Approximate values: calculated results with some random noise added.

If you need the migration barrier (in all three dimensions) for interstitial platinum diffusion in 3C-silicon carbide (F-43m, no. 216, q=+2), approximate r2SCAN gives about 2.02 eV.
When Al on Zr's site next to Cl on O's site in monoclinic ZrO2 (P21/c) is treated with approximate HSE06, the metastable transition level below conduction band (+3/+2) is about 5.03 eV.
Question: For an Al0.875Ga0.125As0.9375P0.0625/AlAs heterostructure (substrate: AlAs(001)), what is the hole barrier from the first layer into the second in approximate HSE06+SOC? Answer: about 0.11 eV.
The approximate HSE06 metastable transition level above valence band (+4/+3) for C on N's site next to Li on Ga's site in wurtzite GaN (P63mc) (remark: C_N–Li_Ga(+3) can rearrange into a lower defect; C_N–Li_Ga can rearrange into a lower defect) is -0.13 eV.
Estimated migration barrier (in all three dimensions) for Mn migration by the interstitial mechanism in GaSb (F-43m, zinc-blende, charge +2, unpaired electrons: 5) (approximate r2SCAN): 0.1 eV.
Property: binding energy (positive if they attract) (between neutral defects); system: a complex of a magnesium atom occupying an aluminum lattice site and a fluorine atom occupying an oxygen lattice site in theta-alumina; approximate HSE06 value: about 7.2 eV.
For S in place of Ge or Si at the interface of Ge on Si(110) (1.59×10¹⁴ per cm²), the segregation energy (from the interior of Ge) at the approximate HSE06 level of theory is about 0.0 eV.
For cubic CoSi2 (110) on orthorhombic BiVO4 (010) (remark: this method failed a lab check: a barrier's change between two metals on one substrate), the hole barrier expected from approximate r2SCAN+rVV10 with HSE06 band edges is 3.0 eV.
If you need the valence offset (film less substrate) for F-43m ZnTe(110) on F-43m GaSb(110), approximate r2SCAN+rVV10 with HSE06 band edges gives about -0.96 eV.
Question: For MoSeTe on WSSe (remark: this method failed a lab check: barrier for holes), what is the hole barrier from the lower sheet into the upper in approximate r2SCAN+rVV10 with HSE06 band edges? Answer: about 0.0 eV.
The approximate dielectric-dependent hybrid+SOC number for the hole barrier from the first layer into the second of a β-(InxGa1−x)2O3 (x = 0.25)/β-Al0.25In0.25Ga1.5O3 heterostructure (substrate: β-In0.5Ga1.5O3(001)) (remark: this method failed a lab check: barrier for holes) is about -0.04 eV.
With exchange and correlation described by approximate r2SCAN, the segregation energy at the deepest site for the Pd host with Ir solute at T = 400 K is about -0.49 eV.
The approximate r2SCAN number for the migration barrier (within the (0 0 1) plane) of Sn migration by the vacancy mechanism in La2O3 (P-3m1, hexagonal, on La's site, paired with a vacancy of La, charge -2) is 1.9 eV.
The approximate dielectric-dependent hybrid+SOC result for the hole barrier from the first layer into the second of a PbTiO3/K0.5Ag0.5Ta0.5Nb0.5O3 heterostructure (substrate: SrTiO3(001)) is 0.92 eV.
Note that the approximate HSE06 binding energy (positive if they attract) (between neutral defects) for a complex of an yttrium atom occupying a tin lattice site and an yttrium atom occupying a tin lattice site in α-tin monoxide (P4/nmm, no. 129) is about 0.5 eV.
System: a MgS1−xTex (x = 0.8125)/CdxMg1−xTe (x = 0.5625) heterostructure (substrate: CdTe(001)); functional: approximate HSE06+SOC; hole barrier from the first layer into the second: about -0.53 eV.
Checked the approximate r2SCAN energy relative to the main interface site (in place of Ge, in the second atomic layer of Si0.75Ge0.25) for zinc substituted for germanium or silicon at the interface of Si0.75Ge0.25 grown on Si(001) (2D concentration of 1.69×10¹⁴ atoms per cm²) (remark: the alloy is an ordered stand-in) and got about 0.09 eV.
